Estimates, from a fitted model

# ML-estimated static dielectric constant ε_s; ML-estimated bulk modulus K [gigapascals]
Ca2NiSi2O7 = 11.4 105
calcium magnesium molybdenum oxide Ca2MgMoO6 = 19.7 140
strontium vanadium indium oxide Sr2VInO6 = 20.4 136
Pnma SrICl = 9.1 31.2
Ge0.85Bi0.15Te = 105 36.0
Ba6Mg4Nb4Mo3O26 = 20.3 125
europium lanthanum oxide EuLaO3 = 23.8 127
ZnSeCl3·H2Cl = 5.5 13.6